Rough figures, taken from calculations and perturbed at random

According to approximate HSE06, a defect pair of Hf-site Sr and Hf-site W in baddeleyite-type hafnium oxide (remark: the host may rearrange around Sr_Hf–W_Hf(+2); the host may rearrange around Sr_Hf(0)) has an E$_{bind}$ ($\mathrm{Sr_{Hf}}$[0] + $\mathrm{W_{Hf}}$[2+] -> ($\mathrm{Sr_{Hf}}$-$\mathrm{W_{Hf}}$)[2+], > 0 is attractive) of 0.01 eV.